# Estimates from a network trained on simulations

Compound  Symmetry  Method  33 component of the elastic stiffness tensor in Voigt notation [GPa]
CrBiSiO5  No. 2  ML-r2SCAN+U  217
Al3Zn4MgCa2  No. 111  ML-r2SCAN  94
Bi3Ga2Hf6B  No. 38  ML-r2SCAN  185
TaZn3Ir2Ca2  No. 8  ML-r2SCAN  108
C23H29O4Ca  No. 1  ML-r2SCAN+rVV10  23
SrZnGa2Sn  Imm2  ML-r2SCAN  99
Cu4IrPd5  No. 123  ML-r2SCAN  212
Ga2MgSe4  No. 82  ML-r2SCAN+rVV10  57
InPdRh2  No. 10  ML-r2SCAN  299
Ir2Pt3Fe3  No. 47  ML-r2SCAN  355
Nb3Hf4  No. 12  ML-r2SCAN  174
Y4O3S  No. 139  ML-r2SCAN  239